Crystal & Symmetry & System & Functional & Remark & Result \\
\hline
LiSr₆Ga₆TaO₁₈ & R3̄ & - & ML-r2SCAN meta-GGA & - & electron effective mass 0.4 mₑ \\
UW₄ & C2/m & (101) surface & ML-r2SCAN meta-GGA & - & work function φ 3.9 eV \\
Ba₉P₂Se₆ & C2/m & - & ML-r2SCAN meta-GGA & - & predicted E_g 1.2 eV \\
GeHgZnBeAlTe₅ & C2 & (010) surface & ML-r2SCAN+rVV10 & - & γ_surf 0.4 J/m² \\
GaAs/Hg₀.₀₆₂₅Mg₀.₉₃₇₅S heterojunction, (001) orientation, at the in-plane lattice constant of GaAs & - & - & ML-HSE06 with spin–orbit coupling & this method failed a lab check & hole barrier from the first layer into the second layer 2.2 eV \\
K₂ZrSe₃ & Cmc2₁ & for T = 300 K & ML-r2SCAN meta-GGA & - & phonon thermal conductivity of the isotopically pure crystal 0.6 W/m·K \\
EuAuIn & Pnma & neutral V(Eu), Eu-rich conditions & ML-r2SCAN meta-GGA & - & ΔE_f 2.6 eV \\
Ba₂NpSe₄ & Pbam & - & ML-r2SCAN+rVV10 & - & electron effective mass 7 mₑ \\
amorphous Co47Fe20Zr23Si10 & - & - & ML-r2SCAN meta-GGA & a learned potential made the glass & formation energy relative to the pure elements -0.2 eV atom⁻¹ \\
BaCu$_{2}$Si$_{3}$O$_{9}$ & No. 2 & Nd on the Cu site, Δμ at the growth limit of lowest defect ΔH$_{f}$ & ML-r2SCAN with HSE06 band edges & further charges may be stable & formation energy for E_F in the middle of the band gap 2.6 eV \\
Ca2Ge & Fm-3m & Ca and Ge on each other's sites, charge: 0 & ML-r2SCAN meta-GGA & - & formation energy of a close antisite pair 5.5 eV \\
GaTeAs₂Pt₃ & Cm & - & ML-r2SCAN+rVV10 & - & bulk modulus B_0 115 GPa \\